Learned estimates of DFT results (not calculations):

formula  symmetry  system  method  formation enthalpy [eV]
ordered CdTe0.25Se0.75  R3m, no. 160  neutral Te vacancy defect (VTe), Te-rich  ML-r2SCAN+rVV10  1.9
Ba2HoCu3O6  P4/mmm, no. 123  neutral Cu vacancy defect (VCu), Cu-rich  ML-r²SCAN  1.3
BaB4N5H  Pnma, no. 62  neutral N vacancy defect (VN), N-rich  ML-r²SCAN  4.9
Sr5Ir  Pnma, no. 62  neutral Sr vacancy defect (VSr), Sr-rich  ML-r²SCAN  1.2